Surrogate-model predictions

Compound, Functional, Remark, Work of separation [J/m²]
film of Co2FeAl(100) (Fm-3m) on SrPd2(100) (Fd-3m), ML-estimated r²SCAN+rVV10, -, 3.1
film of Pd13Te3(100) (Fd-3m) on RuO2(110) (P42/mnm), ML-estimated r²SCAN+rVV10, -, 2.1
I4/m Ta4N5(100) on Cmcm BaZnOS(110), ML-estimated r²SCAN+rVV10, this method failed a lab check: work of separation, 2.2
film of ScTe(10-13) (P63/mmc) on SrZn2As2(0001) (P-3m1), ML-estimated r²SCAN+rVV10, this method failed a lab check: work of separation, 1.3
film of Sr4As2O(001) (I4/mmm) on Sr3SiO(010) (Pnma), ML-estimated r²SCAN+rVV10, -, 1.1
film of Os(0001) (P63/mmc) on BaF2(111) (Fm-3m), ML-estimated r²SCAN+rVV10, this method failed a lab check: work of separation, 0.7
film of LuRh2(110) (Fd-3m) on InGaAs2(100) (P-4m2) [zincblende (110)], ML-estimated r²SCAN+rVV10, this method failed a lab check: work of separation, 2.7
film of CaIn2P2(10-10) (P63/mmc) on RbAu(110) (Pm-3m), ML-estimated r²SCAN+rVV10, -, 0.7
film of HfRu(100) (Pm-3m) on ZnTe(110) (F-43m), ML-estimated r²SCAN+rVV10, this method failed a lab check: work of separation, 2.1
Fm-3m Pt(100) on P4/nmm NaMgAs(101), ML-estimated r²SCAN+rVV10, this method failed a lab check: work of separation, 2
Al3Sc(111) deposited on CeO2(110), ML-estimated r²SCAN+rVV10, this method failed a lab check: a work of adhesion's change between two substrates, 2.1
film of LaRu2(110) (Fd-3m) on BaB2Se6(001) (Cmce), ML-estimated r²SCAN+rVV10, this method failed a lab check: work of separation, 1.9
film of Pd16S7(110) (I-43m) on HfMo2(110) (Fd-3m), ML-estimated r²SCAN+rVV10, -, 4.6
film of MgAg(110) (Pm-3m) on Sr4As2O(001) (I4/mmm), ML-estimated r²SCAN+rVV10, this method failed a lab check: work of separation, 1
film of V3Sb(111) (Pm-3n) on TiGe2(010) (Fddd), ML-estimated r²SCAN+rVV10, -, 3.3
film of YNiBi(110) (F-43m) on SmSF(001) (P4/nmm), ML-estimated r²SCAN+rVV10, -, 1.2
Cccm SrGa2Te4(110) on Pnma Ca3AsN(110), ML-estimated r²SCAN+rVV10, -, 1.2
film of BaNb4O6(001) (P4/mmm) on ZrTe2(0001) (P-3m1), ML-estimated r²SCAN+rVV10, -, 0.9
film of CuTe(001) (Pmmn) on SrCO3(101) (Pnma), ML-estimated r²SCAN+rVV10, this method failed a lab check: work of separation, 0.2
F-43m ScPtSb(100) on F-43m SiC(100), ML-estimated r²SCAN+rVV10, -, 3.6
film of FeNi3(111) (Pm-3m) on CdS(0001)A (P63mc), ML-estimated r²SCAN+rVV10, this method failed a lab check: work of separation, 1.9
film of LuMg(110) (Pm-3m) on In(001) (I4/mmm), ML-estimated r²SCAN+rVV10, -, 2
film of ZrTe2(0001) (P-3m1) on YGe(111) (Cmcm), ML-estimated r²SCAN+rVV10, -, 0.8
Ce(111) on HfSi(111) (FeB structure), ML-estimated r²SCAN+rVV10, "this method has passed no lab check, and failed one on pairs that react", 2.8